Rough figures, taken from calculations and perturbed at random

According to approximate HSE06, the oxygen vacancy in orthorhombic Si2N2O has a ε(0/-1) referenced to the valence band edge of 5.43 eV.

According to approximate HSE06, Al substituting for Hf immediately neighbouring Ta at a site normally held by Hf in polar orthorhombic HfO2 (remark: some electrons of Al_Hf–Ta_Hf(-6) may be the host's own; Al_Hf–Ta_Hf(-6) may not be converged; some electrons of Ta_Hf(-5) may be the host's own; Ta_Hf(-5) may not be converged) has an energy gain upon Al_Hf(-1) + Ta_Hf(-5) → Al_Hf–Ta_Hf(-6) of -0.2 eV.

At the approximate HSE06 level, a vacancy of O next to a vacancy of Zr in monoclinic ZrO2 [P21/c] shows a E(-2/-3) − E_VBM of 4.88 eV.

At the approximate HSE06 level, the Hf_Si-Na_i pair in alpha-quartz SiO2 [P3221] shows a binding energy, neutral complex from neutral partners of 0.47 eV.